Estimated by a model fitted to DFT

| formula | method | remark | work of separation [J m-2] |
|---|---|---|---|
| Pnnm Zr2Se(110)/P63/mmc AuSn(10-11) | ML-estimated r²SCAN+rVV10 | - | 2.7 |
| R-3m RbSmO2(0001) on P63mc GaN(10-10) | ML-estimated r²SCAN+rVV10 | - | 0.5 |
| Fm-3m NbN(100)/P42/mmc PtS(100) | ML-estimated r²SCAN+rVV10 | this method failed a lab check: work of separation | 1.8 |
| Pm-3m SrTl(100) on I4/m Ba2CaWO6(001) | ML-estimated r²SCAN+rVV10 | this method failed a lab check: work of separation | 2 |
| Pm-3m Sr3SnO(100) on P63/mmc Ta2AlC(0001) | ML-estimated r²SCAN+rVV10 | - | 2.2 |
| Pbcn Mo2C(101)/P63/mmc Zr2N2S(0001) | ML-estimated r²SCAN+rVV10 | this method failed a lab check: work of separation | 2.7 |
| Fm-3m Pt(111)/I-42d AgGaTe2(110) | ML-estimated r²SCAN+rVV10 | this method failed a lab check: work of separation | 2 |
| Fm-3m Au(111)/I4/mcm Ta2Si(112) | ML-estimated r²SCAN+rVV10 | - | 3.3 |
| Pm-3m YMg(100)/P213 PdGa(100) | ML-estimated r²SCAN+rVV10 | - | 2.8 |
| I-42d SiO2(110)/P21 HfZrO4(001) [ferroelectric hafnia (100)] | ML-estimated r²SCAN+rVV10 | - | 3 |
| C2/m NbSb2(20-1)/Pna21 BeSiN2(100) | ML-estimated r²SCAN+rVV10 | this method failed a lab check: work of separation | 1.6 |
| F-43m SiGe(110)/Pa-3 SrN2O6(110) | ML-estimated r²SCAN+rVV10 | - | 0.5 |
| P-3m1 NiTe2(0001)/Fm-3m NaCl(100) | ML-estimated r²SCAN+rVV10 | this method failed a lab check: work of separation | 0.2 |
| Pnma Cr3C2(001) on Fd-3m Co3O4(100) | ML-estimated r²SCAN+rVV10 | this method failed a lab check: work of separation | 4.5 |
| I4/mmm Mn2Au(001)/Pm-3m BaSnO3(100) | ML-estimated r²SCAN+rVV10 | this method failed a lab check: work of separation | 2.4 |
| Immm Na2PtO2(010)/P42/mnm ZnF2(100) | ML-estimated r²SCAN+rVV10 | - | 1.1 |
| P63/mmc Co(10-10) on Im-3m Na(111) | ML-estimated r²SCAN+rVV10 | - | 1.6 |
| Pnma Ni2Si(100)/Fm-3m Ar(110) | ML-estimated r²SCAN+rVV10 | this method failed a lab check: work of separation | 0.2 |
| I41md NbAs(001) on Fd-3m LuRh2(100) | ML-estimated r²SCAN+rVV10 | - | 4 |
| Fm-3m NdTe(100)/P4/mmm TaRu(110) | ML-estimated r²SCAN+rVV10 | - | 2.2 |
| P63/mmc PtSn(10-10)/P42/mnm Bi2MgO6(110) | ML-estimated r²SCAN+rVV10 | this method failed a lab check: work of separation | 2.6 |
| Fm-3m NiSi2(110) on F-43m CuCl(110) | ML-estimated r²SCAN+rVV10 | this method failed a lab check: work of separation | 1.1 |
| P-6m2 WN(10-10)/Pm-3n V3Si(110) | ML-estimated r²SCAN+rVV10 | - | 3.8 |
| R-3m LiPb(01-12) on P-4m2 InGaSb2(112) [zincblende (110)] | ML-estimated r²SCAN+rVV10 | this method failed a lab check: work of separation | 0.8 |